# ML estimates for materials that may not exist (not calculations)

formula & functional & interface energy [J/m²] \\
\hline
YIr2–germanium(001) interface & ML-DFT (r2SCAN) & 0.37 \\
Bi on GaSb(001) & ML-DFT (r2SCAN) & 0.46 \\
cobalt distannide–InAlAs2(110) interface & ML-DFT (r2SCAN) & 0.69 \\
Y5Si3–O-terminated diamond(001) interface & ML-DFT (r2SCAN) & -5.36 \\
Gd on SiGe(001) & ML-DFT (r2SCAN) & -2.58 \\
WNi4–O-terminated diamond(111) interface & ML-DFT (r2SCAN) & -2.30 \\
nickel diantimonide–germanium(111) interface & ML-DFT (r2SCAN) & 0.66 \\
copper monotelluride–cadmium selenide (0001) interface & ML-DFT (r2SCAN) & 0.33 \\
Rh3Te2 on 4H-SiC(000-1) & ML-DFT (r2SCAN) & 0.61 \\
AuGa2–gallium antimonide (001) interface & ML-DFT (r2SCAN) & 0.59 \\
scandium–AlGaN2(000-1) interface & ML-DFT (r2SCAN) & -4.10 \\
molybdenum disilicide–indium phosphide (001) interface & ML-DFT (r2SCAN) & 1.75 \\
TaPt2–O-terminated diamond(001) interface & ML-DFT (r2SCAN) & -1.71 \\
MoPt2Si3 on InGaAs2(110) & ML-DFT (r2SCAN) & 0.80 \\
ZrZn–boron arsenide (001) interface & ML-DFT (r2SCAN) & 0.27 \\
MgAg–4H-SiC(000-1) interface & ML-DFT (r2SCAN) & 1.84 \\
Pd2Ga–InAlAs2(001) interface & ML-DFT (r2SCAN) & 0.81 \\
WN on BeTe(110) & ML-DFT (r2SCAN) & -0.93 \\
palladium hydride–gallium arsenide (001) interface & ML-DFT (r2SCAN) & 0.12 \\
titanium diantimonide–diamond(001) interface & ML-DFT (r2SCAN) & 3.93 \\
LaH2 on Si(110), with segregated Ir & ML-DFT (r2SCAN) & -0.23 \\
YZn12 on BAs(001) & ML-DFT (r2SCAN) & 0.72 \\
zirconium monosilicide–H-terminated diamond(111) interface & ML-DFT (r2SCAN) & 0.91 \\
titanium monosilicide–zinc oxide (0001) interface & ML-DFT (r2SCAN) & -1.74 \\
NbNi3–zinc oxide (000-1) interface & ML-DFT (r2SCAN) & 0.56 \\
LaIr5 on ZnTe(001) & ML-DFT (r2SCAN) & -0.44 \\
TaV2–AlGaAs2(001) interface & ML-DFT (r2SCAN) & 0.40 \\
LaOs2–gallium arsenide (110) interface & ML-DFT (r2SCAN) & -1.11 \\
YGa2–β-Ga2O3(-201) interface & ML-DFT (r2SCAN) & -1.40 \\
TaSn2 on InP(001) & ML-DFT (r2SCAN) & 0.75 \\
vanadium–Ga2AsP(001) interface & ML-DFT (r2SCAN) & 0.04 \\
TiIr3 on ZnSe(001) & ML-DFT (r2SCAN) & 1.03 \\